Wherever a method is named below, the value is a machine-learned estimate of what it would give, not a calculation or measurement. Some random noise has been added.

The ML-estimated HSE06 number for the binding energy (drop in energy from two distant neutral defects to one neutral pair) of the nearest-neighbour configuration of the Li_i defect and one Bi atom in place of a host O atom in monoclinic ZrO2 is 2.3 eV.
For a vacancy on the O sublattice and a single F atom replacing O side by side in fluorite CeO2, the binding energy (drop in energy from two distant neutral defects to one neutral pair) at the ML-estimated HSE06 level of theory is 0.47 eV.
The table lists the ML-estimated HSE06 pair binding energy (neutral charge states, negative if unbound) for a pair of adjacent defects in bulk 2H-MoS2 comprising a single Ti atom replacing Mo and Na on the Mo sublattice as 0.62 eV.
The short answer is that the ML-estimated HSE06 neutral binding energy (referenced to the two isolated neutral defects, positive if pairing is favoured) for one Ni atom in an interstitial position directly beside Cl at a site normally held by O in Al2O3 (C2/m) is -0.71 eV.
As for the first-neighbour pair formed by one Ba atom in place of a host Be atom and a vacancy on the O sublattice in wurtzite BeO, the binding energy (energy released when two neutral defects form a neutral pair) with ML-estimated HSE06 comes out at 4.6 eV.
Within ML-estimated HSE06, the defect-pair binding energy for monolayer WS2 with a single W adatom sitting right next to the F-on-S substitution (remark: all defects neutral) comes to 1.86 eV.
We consider the nearest-neighbour configuration of the Na_i defect and an extra Ni atom between lattice sites in bulk hexagonal BN, for which the ML-estimated HSE06 defect binding energy (pair and separate parts all uncharged, positive means bound) is 1.8 eV.
The ML-estimated HSE06 number for the pair binding energy (neutral charge states, negative if unbound) of litharge-type SnO with the Sr-on-Sn substitution sitting right next to W at a site normally held by Sn is 0.21 eV.
Question: For a complex of a single Hf atom replacing In and a vacant In site at nearest-neighbour separation in In2O3 (Ia-3), what is the pairing energy (isolated neutral defects minus neutral pair, positive if bound) in ML-estimated HSE06? Answer: 2.2 eV.
Turning to the nearest-neighbour configuration of Co at a site normally held by Sc and a single Au atom replacing Sc in Sc2O3 (Ia-3), the ML-estimated HSE06 complex binding energy (sum of the two neutral formation energies minus that of the neutral pair) amounts to about 0.29 eV.
Modelling a defect pair in 3C-SiC with Cu occupying one Si site next to the Mn interstitial with ML-estimated HSE06, one finds that the neutral complex binding energy is 3.86 eV.
Within the ML-estimated HSE06 approximation, the neutral-state binding energy for a pair of adjacent defects in zinc-blende BAs comprising a single F atom replacing As and Cl at an interstitial site takes the value about 5.3 eV.
ML-estimated HSE06 puts the binding energy (drop in energy from two distant neutral defects to one neutral pair) for interstitial Nb and Ga occupying one Al site on neighbouring sites in AlAs at 0.44 eV.
Note that the ML-estimated HSE06 neutral-pair binding energy for a defect pair in zinc-blende AlAs with Li substituting for Al next to the Ta interstitial is about 3.0 eV.
For the 1NN complex of the C interstitial with the O interstitial in polar orthorhombic HfO2, the binding energy (cost of moving the two defects far apart, all species neutral) expected from ML-estimated HSE06 is about 2.7 eV.
Based on ML-estimated HSE06, the defect-pair binding energy for monolayer MoSe2 with a single Pd adatom sitting right next to the F-on-Se substitution (remark: all defects neutral) is estimated at 0.8 eV.
As for P occupying one In site adjacent to B occupying one Ga site in InGaAs2 (P-4m2), the pair binding energy (energy of the isolated neutral defects minus that of the neutral pair) with ML-estimated HSE06 comes out at 0.2 eV.
Method: ML-estimated HSE06; property: defect-pair binding energy; structure: a complex of the C interstitial and the Cr interstitial at nearest-neighbour separation in GaSb (remark: all defects neutral); value: 3.05 eV.
